Neural-network predictions

[ML-r²SCAN] Ir1 K2 O12 Te3 [C2/m, no. 12]: energy difference from the first conduction band to the next with the same spin = 1.07 eV
[ML-r2SCAN+rVV10] K2 Mn1 Sb2 Te5 [P-1, no. 2]: energy difference from the first conduction band to the next with the same spin = 0.12 eV
[ML-r2SCAN+U] RaSr2Mn2Si4O14 [C2]: energy difference from the first conduction band to the next with the same spin = 0.78 eV
[ML-r2SCAN+U] Ba2 Cu1 F14 Mg1 V2 [C2/c, no. 15]: energy difference from the first conduction band to the next with the same spin = 0.00 eV
[ML-r²SCAN] thallium palladium iridium fluoride (TlPdIrF6) [P312, no. 149]: energy difference from the first conduction band to the next with the same spin = 0.05 eV
[ML-r2SCAN+rVV10] rubidium yttrium manganese telluride (RbYMnTe3) [Cmcm, no. 63]: energy difference from the first conduction band to the next with the same spin = 0.03 eV
[ML-r2SCAN+U] sodium manganese rhodium fluoride (NaMnRhF6) [P-31c, no. 163]: energy difference from the first conduction band to the next with the same spin = 0.00 eV
[ML-r2SCAN+U] Ni2V3W(CuO4)6 [R3]: energy difference from the first conduction band to the next with the same spin = 0.05 eV
[ML-r²SCAN] barium ruthenium vanadium oxide (BaRuV2O8) [P-3, no. 147]: energy difference from the first conduction band to the next with the same spin = 0.09 eV
[ML-r2SCAN+U] nickel scandium niobium oxide (NiScNbO6) [P42nm, no. 102]: energy difference from the first conduction band to the next with the same spin = 0.03 eV
[ML-r²SCAN] lanthanum cadmium chromium sulfide (La3CdCrS7) [P21, no. 4]: energy difference from the first conduction band to the next with the same spin = 0.01 eV
[ML-r2SCAN+U] C2 Lu1 Mn1 O6 [P-1, no. 2]: energy difference from the first conduction band to the next with the same spin = 0.23 eV
[ML-r2SCAN+U] In1 La1 Ni1 O6 Ru1 [P2/c, no. 13]: energy difference from the first conduction band to the next with the same spin = 0.01 eV
[ML-r2SCAN+U] Bi1 Co3 O16 P4 [Pm, no. 6]: energy difference from the first conduction band to the next with the same spin = 0.06 eV
[ML-r2SCAN+U+rVV10] potassium lithium iron chloride (K4LiFe4Cl17) [P1, no. 1]: energy difference from the first conduction band to the next with the same spin = 0.01 eV
[ML-r²SCAN] potassium lithium rhenium fluoride (KLiReF6) [P-31c, no. 163]: energy difference from the first conduction band to the next with the same spin = 0.00 eV